Estimated by a model fitted to DFT

w-aluminium nitride, hafnium-nickel pair (Hf(Al)–Ni(i)) by estimated HSE06 → E_b (positive = bound) for (Hf(Al)–Ni(i))[+] from Hf(Al)[+] + Ni(i)[0] 0.37 eV
diamond cubic elemental silicon (Fd-3m), chromium-fluorine pair (Cr(i)–F(i)) by surrogate HSE06 → E_b (positive = bound) for (Cr(i)–F(i))[0] from Cr(i)[+] + F(i)[-] 1.06 eV
monoclinic hafnium(IV) oxide (P21/c), niobium-phosphorus pair (NbHf–PHf) by estimated HSE06 → E_b (positive = bound) for neutral defects 0.43 eV
zinc-blende cadmium(II) telluride, molybdenum-molybdenum pair (MoCd–MoCd) by ML-HSE06 (remark: shallow levels aren't counted) → (+/0) defect level above the top of the valence band 0.73 eV